Machine-learning estimates, not calculations

Ta(110) on N-ended TaN(10−12) (tungsten carbide structure) | estimated r2SCAN+rVV10 (remark: this method has passed no lab check, and failed one on pairs that react) | reversible work per unit area to separate the interface into two free surfaces: 4.5 J/m²